Estimates, from a fitted model

For each compound: ML-estimated elastic constant C33 [GPa]; ML-estimated coefficient of thermal conductivity [W/(m K)]; ML-estimated elastic modulus [GPa]
NaP3: 42.4, 3.14, 28.5
Tl3Te3As: 29.6, 0.374, 15.4
MgZn1.4N0.6: 179, 25.4, 153
MgAl2: 108, 149, 71
CuGe2: 171, 39.3, 104
Li0.468K0.312CoO2 (R-3m): 135, 5.1, 123
Ti0.75Hf0.25Si2: 354, 36.0, 268
In2BiPSe7: 38.6, 0.65, 32.1